Crystal	Symmetry	Functional	Δn(λ → ∞)
Pd2O5S	P-1, triclinic	ML-r2SCAN+rVV10 shifted to the HSE06 gap	0.69
NaK3CsSbI8	Cmmm, orthorhombic	ML-r2SCAN shifted to the HSE06 gap + spin-orbit coupling	0.0255
CeLa2ZnO6	C2/m	ML-r2SCAN+U shifted to the HSE06 gap	0.062
RuNa2F6	P42/mnm, tetragonal	ML-r2SCAN shifted to the HSE06 gap	0.0167
TbYNa2F8	I-4m2, tetragonal	ML-r2SCAN shifted to the HSE06 gap	0.0041
Na12H16Cl4N2O6Pd	P-1	ML-r2SCAN+rVV10 shifted to the HSE06 gap	0.041
C10H8MnO6	C2/c	ML-r2SCAN+rVV10 shifted to the HSE06 gap	0.28
Cu2Ba2SiGe3S6	P21/m, monoclinic	ML-r2SCAN shifted to the HSE06 gap	0.184
La5O10Po2Br3	C2/m, monoclinic	ML-r2SCAN shifted to the HSE06 gap	0.071
Y3OPTe2	Pnma, orthorhombic	ML-r2SCAN shifted to the HSE06 gap	0.170
C22H24O4S2	P-1	ML-r2SCAN+rVV10 shifted to the HSE06 gap	0.31
BaLuTi3GeO7	C2/c	ML-r2SCAN+U shifted to the HSE06 gap	0.57
PuAgRbSe3	Cmcm, orthorhombic	ML-r2SCAN+rVV10 shifted to the HSE06 gap	0.65
Tl4RbBr5	Immm, orthorhombic	ML-r2SCAN+rVV10 shifted to the HSE06 gap	0.0162
Cs5PS4Cl2	Amm2	ML-r2SCAN+rVV10 shifted to the HSE06 gap	0.0103
S7H3ClN4	P212121, orthorhombic	ML-r2SCAN+rVV10 shifted to the HSE06 gap	0.237
Sr5Ge2O8F2	P21/c	ML-r2SCAN shifted to the HSE06 gap	0.0112
Cs3SF	P4/mbm, tetragonal	ML-r2SCAN+rVV10 shifted to the HSE06 gap	0.0268
SrNd2ZnO5	Immm	ML-r2SCAN+U shifted to the HSE06 gap	0.035
LaAgTe2	P3m1	ML-r2SCAN shifted to the HSE06 gap	0.037
Be4LaSi2As2P3	P-6, hexagonal	ML-r2SCAN shifted to the HSE06 gap	0.139
Ga4PbSrO8	Imm2, orthorhombic	ML-r2SCAN shifted to the HSE06 gap	0.029
AgAsOS	P21	ML-r2SCAN shifted to the HSE06 gap	0.193
RhSBr	C2/m	ML-r2SCAN+rVV10 shifted to the HSE06 gap	0.44
SnTi4P6O24	P-1, triclinic	ML-r2SCAN+U shifted to the HSE06 gap	0.031
KTlTeF6	Pbcm, orthorhombic	ML-r2SCAN shifted to the HSE06 gap	0.035
Ba3Sc2PuO9	P-3m1	ML-r2SCAN shifted to the HSE06 gap	0.0181
AgCGe2F6	C2/c	ML-r2SCAN shifted to the HSE06 gap	0.152
Tl2ZnBr4	P21/m	ML-r2SCAN+rVV10 shifted to the HSE06 gap	0.057
Rb3PO3Cr	R3c, rhombohedral	ML-r2SCAN shifted to the HSE06 gap	0.088
MgKF6	P-1, triclinic	ML-r2SCAN+U shifted to the HSE06 gap	0.61
MoNSeO7	P1	ML-r2SCAN+rVV10 shifted to the HSE06 gap	0.165